Estimated by a model fitted to DFT

We ran ML-estimated r2SCAN+rVV10 on zinc sulfide (111)A [F-43m] deposited on ceria(111) [Fm-3m] and found that its work of separation is 1.02 J/m². We ran ML-estimated r2SCAN+rVV10 on P63/mmc Tc(0001) on P213 RuGe(100) (remark: this method failed a lab check: work of separation) and found that its work of separation is 3.87 J/m². When F-43m TiNiSn(110) on Pnma YAlO3(100) is calculated with ML-estimated r2SCAN+rVV10, the work of separation is 1.68 J/m². When RuAl(110) on HfC(110) (rock salt structure) is calculated with ML-estimated r2SCAN+rVV10 (remark: this method has passed no lab check, and failed one on pairs that react), the work of separation is 4.37 J/m².